Machine-learning estimates, not calculations

ML-estimated r2SCAN+rVV10 gives a film of ZrRu(100) on LaRh2(111) a work of separation of 3.16 J/m^2.
ML-estimated r2SCAN+rVV10 gives a film of ZnGeP2(100) on AlGaN2(100) [wurtzite (11-20)] a work of separation of 1.68 J/m^2.
ML-estimated r2SCAN+rVV10 gives a film of TmAu(100) on Nb3Se4(11-20) a work of separation of 2 J/m^2.
ML-estimated r2SCAN+rVV10 predicts that I4/m Nb5Se4(100) on Fm-3m SrF2(110) (remark: this method failed a lab check: work of separation) has a work of separation of 0.31 J/m^2.
ML-estimated r2SCAN+rVV10 predicts that a film of CdZnTe2(100) [zincblende (110)] on KBr(110) has a work of separation of 0.48 J/m^2.
ML-estimated r2SCAN+rVV10 predicts that a film of VRh3(110) on ZrCoBi(110) (remark: this method failed a lab check: work of separation) has a work of separation of 3.32 J/m^2.
ML-estimated r2SCAN+rVV10 gives P6222 NbGe2(0001) on Pm-3m ScAl3(100) a work of separation of 2.81 J/m^2.
ML-estimated r2SCAN+rVV10 predicts that a film of Ti3Al(10-10) on LaZn(110) has a work of separation of 2.57 J/m^2.
ML-estimated r2SCAN+rVV10 predicts that a film of Nb2GaC(0001) on KLaO2(0001) (remark: this method failed a lab check: work of separation) has a work of separation of 0.41 J/m^2.
ML-estimated r2SCAN+rVV10 gives a film of Ba3GeO(010) on rhombohedral LaAlO3(01-12) a work of separation of 2.67 J/m^2.
ML-estimated r2SCAN+rVV10 predicts that a film of Pt(100) on YCu5(10-10) has a work of separation of 4.94 J/m^2.
ML-estimated r2SCAN+rVV10 predicts that a film of LaRh2(100) on GaAs(110) (remark: this method failed a lab check: work of separation) has a work of separation of 2.1 J/m^2.
ML-estimated r2SCAN+rVV10 predicts that a film of ZnTiO3(0001) on SiC(110) [F-43m] has a work of separation of 2.01 J/m^2.
ML-estimated r2SCAN+rVV10 predicts that Cmcm ZrSi(010) on I-42m Ag2ZnSnS4(103) (remark: this method failed a lab check: work of separation) has a work of separation of 1.49 J/m^2.
ML-estimated r2SCAN+rVV10 predicts that a film of Ni3N(0001) on MgCl2(0001) (remark: this method failed a lab check: work of separation) has a work of separation of 0.32 J/m^2.
ML-estimated r2SCAN+rVV10 gives a film of TbTe(100) on Nb3Al2C(100) a work of separation of 1.71 J/m^2.
ML-estimated r2SCAN+rVV10 predicts that a film of Ta(110) on β-Co(111) has a work of separation of 4.92 J/m^2.
ML-estimated r2SCAN+rVV10 gives Ru(0001) in contact with anti-anatase-type Mo2N(001) (remark: this method has passed no lab check, and failed one on pairs that react) a work of separation of 4.15 J/m^2.
ML-estimated r2SCAN+rVV10 predicts that a film of LuPd(100) on MgPd(110) has a work of separation of 2.59 J/m^2.
ML-estimated r2SCAN+rVV10 predicts that a film of WB2(0001) on Ga3PO7(11-20) (remark: this method failed a lab check: work of separation) has a work of separation of 3.25 J/m^2.
ML-estimated r2SCAN+rVV10 predicts that I4/mmm Cs2HgO2(101) on Pnma MgB4(100) has a work of separation of 1.25 J/m^2.
ML-estimated r2SCAN+rVV10 gives a film of YIr2(100) on TaTe2(20-1) a work of separation of 1.62 J/m^2.
ML-estimated r2SCAN+rVV10 gives a film of Zr2InN(0001) on K3Bi(0001) (remark: this method failed a lab check: work of separation) a work of separation of 0.79 J/m^2.
ML-estimated r2SCAN+rVV10 gives a film of TaAs2(20-1) on KCuO2(010) (remark: this method failed a lab check: work of separation) a work of separation of 0.34 J/m^2.